# Predictions of a model fitted to DFT for possibly hypothetical materials (not simulated directly)

Within ML-HSE, In16Ga15AlO48 (space group R-3) is found to have a predicted electronic band gap of 3.38 eV.